Machine-learning estimates (not first-principles results)

We ran ML-r²SCAN+rVV10 shifted to the HSE06 gap on Ac$_{2}$H$_{2}$ICl$_{3}$ (P3m1) and found that its n$_{∞}$ is 1.96.

When Rb5NaAsP11 (P2_1) is calculated with ML-r²SCAN+rVV10 shifted to the HSE06 gap, the n$_{∞}$ is 2.32.

We ran ML-r²SCAN shifted to the HSE06 gap on ordered K$_{0.5}$Na$_{0.5}$Lu$_{2}$PbF$_{8}$ (P2/m) and found that its n$_{∞}$ is 1.62.

When Sc$_{3}$Al$_{5}$O$_{12}$ (Ia$\bar{3}$d) is calculated with ML-r²SCAN shifted to the HSE06 gap, the n$_{∞}$ is 1.85.